Estimates for ideal, clean interfaces

tetragonal NbAs(001) grown on cubic ThO2(111) by ML-estimated r2SCAN+rVV10 (remark: this method failed a lab check: work of separation) => ideal work of separation (W_sep) 2.12 J/m²
P-6m2 TaN(10-11) on P-3m1 Ba5Ta4O15(0001) by ML-estimated r2SCAN+rVV10 (remark: this method failed a lab check: work of separation) => ideal work of separation (W_sep) 1.4 J/m²
tetragonal Ti5Si4(001) grown on orthorhombic CaBr2(010) by ML-estimated r2SCAN+rVV10 (remark: this method failed a lab check: work of separation) => ideal work of separation (W_sep) 0.92 J/m²
Sc(0001) on TiSi2(001) (C54 structure) by ML-estimated r2SCAN+rVV10 (remark: this method has passed no lab check, and failed one on pairs that react) => separation work 3.37 J/m²
rhombohedral Bi(0001) grown on cubic ZnSe(111)A by ML-estimated r2SCAN+rVV10 (remark: this method failed a lab check: work of separation) => ideal work of separation (W_sep) 0.41 J/m²
Fm-3m Ag(100) on I4/mmm Ba2SnO4(001) by ML-estimated r2SCAN+rVV10 (remark: this method failed a lab check: work of separation) => ideal work of separation (W_sep) 0.64 J/m²
orthorhombic Nb2B3(010) grown on tetragonal RbAlF4(001) by ML-estimated r2SCAN+rVV10 (remark: this method failed a lab check: work of separation) => ideal work of separation (W_sep) 0.18 J/m²
monoclinic HfTe3(001) grown on rhombohedral Y2C(10-14) by ML-estimated r2SCAN+rVV10 => ideal work of separation (W_sep) 1.84 J/m²